Surrogate-model predictions

Crystal, Space group, System, Method, Remark, Result
rutile stannic oxide, -, "interstitial vanadium diffusion, q = +5", surrogate r2SCAN meta-GGA, -, migration barrier 0.64 eV
4H-silicon carbide, No. 186, Ga-As pair (GaSi–AsC), ML-estimated HSE06 hybrid DFT, shallow levels aren't counted, (+1/0) defect level below the bottom of the conduction band 3.14 eV
HfZrO4, Pc, "Cr migration by the interstitial mechanism, ordered ferroelectric, charge +1", ML-r2SCAN meta-GGA, -, migration barrier 2.26 eV
zinc-blende ZnS, No. 216, interstitial vanadium next to Ca on the Zn site, ML-estimated HSE06 hybrid DFT, -, "association energy (neutral pair from neutral constituents, positive means attraction) 0.27 eV"